Estimates, from a fitted model

Columns: ML-estimated volume per atom [Å³/atom]; ML-estimated energy of formation [eV/at.]
ErAl2Si2: 19.71 -0.43
CaTa₃.₃₈Nb₀.₆₂O₁₁ (calcium tantalum niobium oxide): 12.79 -3.2
InLa₅O₈(OLi)₂: 14.25 -3.2
Chevrel-phase YMo₆Se₈: 20.3 -0.80
CsLiMoH₄O₆: 13.58 -1.6
CoH₄N₂: 8.77 -0.22
LuW2PbO8: 13.41 -2.4
Er2Si2Ni3: 15.76 -0.80
Pr₃Si₂ (praseodymium silicide): 26.6 -0.75
Tb₂ZnTiO₆ (terbium zinc titanium oxide): 11.67 -3.3
Au₂Te₇F₈: 21.4 -1.2
Ni2Sr2SF6: 14.21 -2.9
KSiBiO₄: 15.58 -2.3
TaCl₂O: 20.3 -2.1
antimonic sulfide: 24.7 -0.21
Ba₅La₈Co₄O₂₁ (barium lanthanum cobalt oxide): 15.51 -3.0
CsAl0.9K0.1Si2O6: 15.59 -3.1
Ba₁₃Cr₄Ge₂Sb₂O₂₈: 15.87 -2.7
RbSrLiP₂O₇: 14.42 -2.8
TeH₄Pd₃WC₅Cl: 14.10 -0.04
Sr₃Co(CN)₃: 17.81 -0.64
K7ZnPS3O16: 15.16 -2.2
tetragonal Ce₃Ni₂₉Si₄B₁₀ (space group P4/nmm): 10.87 -0.46
RbTiP₂S₈: 25.1 -0.8